| crystal | space group | system | functional | remark | result |
|---|---|---|---|---|---|
| La dissolved in Ru at 650 K | - | - | ML-r2SCAN | - | Gibbs free energy of grain boundary segregation -1.60 eV |
| AgBTeSe4 | Imma | - | ML-HSE06 | - | optical dielectric constant 11.0 |
| Sc3In/Si (001) stack, with interfacial Ag | - | - | ML-r2SCAN | - | interfacial energy -0.45 J/m^2 |
| SrMg2P2 | No. 164 | - | ML-r2SCAN0 | - | estimated band-gap energy 3.12 eV |
| CO2 phase I | - | substitutional N impurity at the O site (N_O) | an ML model of the study of a defect (r2SCAN+rVV10, against HSE06's band edges) | further charges may be stable | formation energy of the defect with the Fermi level at mid-gap, under growth conditions that favour it 3.97 eV |
| YBrF6 | Cmcm | - | ML-r2SCAN | - | formation enthalpy -2.68 eV/atom |
| NaSbO3/KTaO3 on KTaO3(001) | - | - | an ML model of a dielectric-dependent hybrid + SOC | this method failed a lab check | ΔEc (KTaO3 relative to NaSbO3) 1.33 eV |
| tetragonal KN3 (001) grown on rhombohedral InGaZnO4 (11-20) | - | - | ML-r2SCAN+rVV10 | this method failed a lab check | ideal work of separation 0.66 J/m^2 |